# Surrogate-model predictions for known or invented materials (not first-principles results)

According to ML-r2SCAN with HSE06's shift, amorphous hafnium zirconium yttrium silicon oxide (Hf$_{0.65}$Zr$_{0.13}$Y$_{0.11}$Si$_{0.11}$O$_{1.945}$) (remark: a learned potential made the glass; this method failed a lab check) has a predicted Tauc bandgap E$_g$ of 5.47 eV.
According to ML-HSE06 on a learned potential's paths, strontium vacancy diffusion in distrontium titanate (I4/mmm) (ion charge: 2, path: the easiest) has a diffusion barrier of 1.63 eV.
According to ML-DFT-r2SCAN, Sr3CaGa2AgGe6 (P3m1) has a formation energy from the elements of -0.53 eV per atom.
According to ML-DFT-PBEsol, MoRu$_3$P$_2$ (Pmn2$_1$) has a shear modulus of 123 GPa.
At the ML-DFT-r2SCAN level, Ca$_8$AmVO$_{14}$ (Pnma) shows a formation energy from the elements of -3.03 eV per atom.
At the ML-DFT-r2SCAN level, amorphous SiO2/HfO2 with an oxide layer of 75% Ca and 25% Mo (remark: a learned potential made the glass; this method failed a lab check; the HfO2 is largely crystalline) shows a threshold-voltage change (ΔV$_{TH}$) of -0.673 V.
According to ML-r2SCAN+rVV10, amorphous SiAlON (33.2 at.% Si, 5.4 at.% Al, 35 at.% O and 26.4 at.% N) (remark: a learned potential made the glass) has an E-modulus of 153 GPa.
According to ML-r2SCAN+rVV10, CuTa$_2$Te$_6$ (C2/m) has a shear modulus of 18.3 GPa.